| compound | symmetry | case | functional | remark | E_vac − E_VBM [eV] |
|---|---|---|---|---|---|
| TiMnRhSi | F-43m | (110) surface, from the bulk band edges | ML-DFT-r2SCAN | - | 4.1 |
| (101) tetragonal ordered Zr₀.₅Ti₀.₅O₂ surface | I4₁/amd, No. 141 | from the bulk band edges | ML-DFT-HSE06 | - | 7.2 |
| (010) orthorhombic KNiF₃ surface | Cmcm, No. 63 | from the bulk band edges | ML-r2SCAN+U | - | 5.4 |
| (112̄0) trigonal Be₄CdTe₅ surface | P3m1, No. 156 | from the bulk band edges | ML-DFT-HSE06 | - | 5.1 |
| (001) monoclinic SrCuBiOTe₂ surface | P2₁/m, No. 11 | from the bulk band edges | ML-DFT-r2SCAN | - | 4.7 |
| (110) triclinic Cu₅GaSi₂Se₈ surface | P1, No. 1 | from the bulk band edges | ML-r2SCAN+rVV10 | - | 5.1 |
| (010) monoclinic Mg₃Ta₂O₈ surface | C2/c, No. 15 | from the bulk band edges | ML-DFT-HSE06 | - | 8.0 |
| (100) tetragonal LiMg₂AlF₈ surface | P4̄2₁m, No. 113 | from the bulk band edges | ML-DFT-r2SCAN | - | 10.4 |
| (100) triclinic C₁₀H₁₀N₈Ni surface | P1̄, No. 2 | from the bulk band edges | ML-DFT-HSE06 | - | 6.0 |
| Co(VO)2(RuO4)2 | P21/c | (10-1) surface, from the bulk band edges | ML-r2SCAN+U | - | 6.5 |
| (011̄2) rhombohedral Ba₃WO₆ surface | R3̄, No. 148 | from the bulk band edges | ML-DFT-HSE06 | - | 4.7 |
| (0001) rhombohedral Dy₂(SO₄)₃ surface | R3̄, No. 148 | from the bulk band edges | ML-DFT-r2SCAN | 4f levels left out | 8.3 |